Estimated by a model fitted to DFT

When P4/mmm PdHg (110) on top of Fm$\bar{3}$m PbS (111) is calculated with estimated r2SCAN+rVV10 (remark: this method failed a lab check: work of separation), the separation work is 0.78 J/m². When P4/mbm V3B2(201) on Pm-3m Ti3InN(110) is calculated with estimated r2SCAN+rVV10, the separation work is 4.72 J/m². When C2/m MgV$_2$O$_6$ (001) on top of I4/mmm Sr$_4$As$_2$O (001) is calculated with estimated r2SCAN+rVV10, the separation work is 1.76 J/m². We ran estimated r2SCAN+rVV10 on P63/mmc Mo2GaC(10-12) on R-3m NaHF2(01-12) (remark: this method failed a lab check: work of separation) and found that its separation work is 0.6 J/m². When Pm-3m ScRh3(111) on P63/mmc AgCoO2(0001) is calculated with estimated r2SCAN+rVV10 (remark: this method failed a lab check: work of separation), the separation work is 2.73 J/m². When Fm-3m Li2S(111) on P4/nmm BaZrN2(001) is calculated with estimated r2SCAN+rVV10, the separation work is 0.71 J/m². When Fm$\bar{3}$m Pd (100) on top of Pm$\bar{3}$m UO$_3$ (100) is calculated with estimated r2SCAN+rVV10 (remark: this method failed a lab check: work of separation), the separation work is 1.15 J/m². We ran estimated r2SCAN+rVV10 on Pm-3m SrZrO3(110) on Pm-3m BaZrO3(100) and found that its separation work is 1.23 J/m². When I4$_1$md NbAs (101) on top of P6$_3$/mmc YSF (0001) is calculated with estimated r2SCAN+rVV10 (remark: this method failed a lab check: work of separation), the separation work is 1 J/m². When Im$\bar{3}$m Nb (100) on top of I4/m Nb$_5$Se$_4$ (100) is calculated with estimated r2SCAN+rVV10, the separation work is 2.66 J/m². When Pm$\bar{3}$m SrTl (110) on top of Pm$\bar{3}$m TlBr (110) is calculated with estimated r2SCAN+rVV10 (remark: this method failed a lab check: work of separation), the separation work is 1 J/m². When Pm$\bar{3}$m Cu$_3$Au (111) on top of P$\bar{3}$m1 MgBe$_2$N$_2$ (0001) is calculated with estimated r2SCAN+rVV10 (remark: this method failed a lab check: work of separation), the separation work is 0.98 J/m². When Im-3m Na(100) on P63/mmc RhTe(10-10) is calculated with estimated r2SCAN+rVV10, the separation work is 1.24 J/m². We ran estimated r2SCAN+rVV10 on F$\bar{4}$3m BeTe (111)B on top of P$\bar{3}$m1 La$_2$O$_3$ (01$\bar{1}$1) and found that its separation work is 1.23 J/m². When Mo$_2$N (101) with a Sb (0001) overlayer is calculated with estimated r2SCAN+rVV10 (remark: this method has passed no lab check, and failed one on pairs that react), the ideal work of separation (W$_{sep}$) is 1.49 J/m². We ran estimated r2SCAN+rVV10 on R-3m SrNiF6(11-20) on R3m MoS2(0001) and found that its separation work is 0.35 J/m².